# Surrogate-model predictions for materials that may not exist (not first-principles results)

PbMgF4 in Cmc21 / ML-r²SCAN / clamped-ion dielectric permittivity ε(∞) 2.73
K3CsMo2O8 in P-3m1 / ML-HSE06 / clamped-ion dielectric permittivity ε(∞) 2.59
monoclinic Ca$_{2}$CrPaO$_{6}$ in #11 / ML-HSE06 / clamped-ion dielectric permittivity ε(∞) 4.32
KGaSe2 in C2/c / ML-r²SCAN / r2SCAN high-frequency relative permittivity 4.56
monoclinic Hf$_{2}$Cu$_{10}$GeTeS$_{10}$ in #5 / ML-HSE06 / clamped-ion dielectric permittivity ε(∞) 6.88
cubic Ca$_{6}$Sb$_{2}$PN in #225 / ML-HSE06 / clamped-ion dielectric permittivity ε(∞) 8.8
triclinic Ni$_{2}$VBO$_{6}$ in #2 / ML-HSE06 / clamped-ion dielectric permittivity ε(∞) 4.75
tetragonal LiTaSeF$_{4}$ in #129 / ML-r²SCANh / clamped-ion dielectric permittivity ε(∞) 2.83